Q: What does ML-r2SCAN with HSE06 band edges give for N replacing O (N(O)) in LiBeBO3 [#2] (at the allowed chemical potentials that minimize its formation energy) (remark: further charges may be stable)?
A: The formation energy for EF in the middle of the band gap is 1.77 eV.